Learned estimates of DFT results for materials that may not exist (not simulated directly)

Compound & Space group & System & Method & Remark & Result \\
\hline
Al0.9375Ga0.0625As/AlAs0.5625P0.4375 on GaAs(001) & - & - & ML-HSE06 + SOC & this method failed a lab check & valence-band edge of the first layer above that of the second layer 0.19 eV \\
orthorhombic TbBi$_{2}$ & Cmcm & (021) surface plane & ML-r2SCAN+rVV10 & - & work function Φ 4.38 eV \\
Ba3Pt4Al2 & P-62m & - & ML-vdW-DF3-opt2 & - & predicted bandgap 0.00 eV \\
BiNbCl8 & Pnma & (100) surface & ML-r2SCAN+rVV10 & - & surface energy γ 0.12 J m-2 \\